| formula | method | remark | ideal work of separation (W_sep) [J m-2] |
|---|---|---|---|
| film of P6_3/mmc ScAl3C3(0001) on Fm-3m Nb(111) | ML-r2SCAN+rVV10 | this method failed a lab check | 3.39 |
| film of P6_3/mmc Ti(0001) on P-3m1 Ag2BaS2(10-11), fit 3 | ML-r2SCAN+rVV10 | this method failed a lab check | 2.02 |
| film of P-3m1 SrZn2P2(10-11) on R3m BaTiO3(11-20) | ML-r2SCAN+rVV10 | this method failed a lab check | 0.75 |
| film of P-3m1 MgI2(0001) on P6_3/mmc Zr3Al3C5(0001) | ML-r2SCAN+rVV10 | this method failed a lab check | 0.51 |